According to ML-r2SCAN meta-GGA, Mn2Co2AgIrPd2 in P-4m2 has a density of states at the Fermi level of 0.50 per eV per atom.